Approximate values: calculated results with some random noise added.

Within approximate r2SCAN meta-GGA, the Gibbs energy of GB segregation for the Pd host with Os solute at T = 500 K comes to about -0.3 eV.
Approximate r²SCAN+rVV10 with HSE06 band edges predicts the hole barrier from FeSe2 into SiO2 for iron diselenide (010) (Pnnm)/silica (100) (I-42d) to be about 3.3 eV.
[approximate r2SCAN meta-GGA] The Gibbs energy of GB segregation for Mn in Al at 900 K is about 0.1 eV.
As for substitutional N on Ge or Si sites at the Si0.75Ge0.25/Si(110) interface (at a coverage of 1.19 × 10¹⁴ atoms cm⁻²) (remark: another sort of site lies lower; the alloy is an ordered stand-in), the E_seg (from bulk Si) with approximate r2SCAN meta-GGA comes out at about -0.2 eV.
Approximate HSE06 + spin-orbit coupling puts the electron barrier from AlAs0.75Sb0.25 into In0.3125Al0.6875As for the junction between AlAsSb (25% Sb) and InAlAs (31.25% In), pseudomorphic on InP(110) at -0.09 eV.
Estimated change in electron barrier height (ΔΦB,n) for Ga for Ge in plane 5 (site 5, with 3 Ge and 1 Si as neighbours) at a contact of amorphous Ti0.50(Si,Ge)0.50 on Si0.5Ge0.5, wide sample 3 (approximate r²SCAN (VASP, relaxed, force limit: 0.01)): about 0.35 eV.
Approximate HSE06 + spin-orbit coupling | the junction between In0.0625Ga0.9375As0.75Sb0.25 and AlAsSb (31.25% Sb), pseudomorphic on In0.375Ga0.625As(001) | hole barrier from In0.0625Ga0.9375As0.75Sb0.25 into AlAs0.6875Sb0.3125 | about 0.34 eV
